Surrogate-model predictions

According to estimated r2SCAN+rVV10, Pm-3m RuAl(110) on Fdd2 Y3Ge5(001) has a work of separation of 3.1 J/m².
According to estimated r2SCAN+rVV10, CaSnF6(11-20) [R-3] covered by NbIr(100) [P4/mmm] (remark: this method failed a lab check: work of separation) has a work of separation of 2.73 J/m².
At the estimated r2SCAN+rVV10 level, NaTlO2(10-14) [R-3m] covered by TmIn3(100) [Pm-3m] (remark: this method failed a lab check: work of separation) shows a work of separation of 1.9 J/m².
According to estimated r2SCAN+rVV10, germanium selenide (100) [Pnma] covered by platinum digermanide (101) [Pnnm] (remark: this method failed a lab check: work of separation) has a work of separation of 0.71 J/m².
At the estimated r2SCAN+rVV10 level, I-42m Zr3GeO8(001) on P-1 HfZrO4(001) [baddeleyite (001)] shows a work of separation of 3.53 J/m².
According to estimated r2SCAN+rVV10, Pmn21 Ag3PS4(100) on Cmce BaB2Se6(001) has a work of separation of 0.35 J/m².
According to estimated r2SCAN+rVV10, neodymium oxybromide (001) [P4/nmm] covered by Sr2Ru3O10(10-1) [C2/m] (remark: this method failed a lab check: work of separation) has a work of separation of 0.68 J/m².
According to estimated r2SCAN+rVV10, Fm-3m CaF2(110) on P42/ncm AuBr(001) has a work of separation of 0.2 J/m².
According to estimated r2SCAN+rVV10, ErMg(111) [Pm-3m] covered by copper germanide (100) [Pmmn] has a work of separation of 2.64 J/m².
At the estimated r2SCAN+rVV10 level, Ba3As2O8(01-12) [R-3m] covered by tantalum carbide (100) [Fm-3m] (remark: this method failed a lab check: work of separation) shows a work of separation of 0.9 J/m².
According to estimated r2SCAN+rVV10, potassium peroxide (010) [Cmce] covered by boron phosphide (110) [F-43m] has a work of separation of 0.47 J/m².
According to estimated r2SCAN+rVV10, SrIn2P2(0001) [P6_3/mmc] covered by titanium disilicide (001) [Fddd] (remark: this method failed a lab check: work of separation) has a work of separation of 1.85 J/m².
According to estimated r2SCAN+rVV10, PtSn2(111) [Fm-3m] covered by CoGa(111) [Pm-3m] has a work of separation of 2.22 J/m².
At the estimated r2SCAN+rVV10 level, ZnPdF6(0001) [R-3] covered by cobalt(10-11) [P6_3/mmc] (remark: this method failed a lab check: work of separation) shows a work of separation of 2.83 J/m².
At the estimated r2SCAN+rVV10 level, Fm-3m Co2MnGa(100) on Pmc21 InGaN2(100) [wurtzite (11-20)] (remark: this method failed a lab check: work of separation) shows a work of separation of 3.08 J/m².
According to estimated r2SCAN+rVV10, potassium magnesium fluoride (100) [Pm-3m] covered by niobium gallium carbide (0001) [P6_3/mmc] (remark: this method failed a lab check: work of separation) has a work of separation of 0.88 J/m².